Learned estimates of DFT results for known or invented materials.

Compound, Functional, Remark, Result
Be0.9Si0.1O1.1/Ge stack, ML-r²SCAN with hybrid band edges, a learned potential made the glass; this method failed a lab check, conduction band step from Ge to Be0.9Si0.1O1.1 4.1 eV
Nb0.8Ti0.2O1.46N0.63/1L-MoS2 stack, ML-r²SCAN with hybrid band edges, a learned potential made the glass; this method failed a lab check, conduction band step from MoS2 to Nb0.8Ti0.2O1.46N0.63 0.1 eV
Ta0.6Sc0.4O2.1/InP stack, ML-r²SCAN with hybrid band edges, a learned potential made the glass; this method failed a lab check, conduction band step from InP to Ta0.6Sc0.4O2.1 2.2 eV
Ga0.7Ti0.3O1.65/GaN stack, ML-r²SCAN with hybrid band edges, a learned potential made the glass; this method failed a lab check, conduction band step from GaN to Ga0.7Ti0.3O1.65 1.1 eV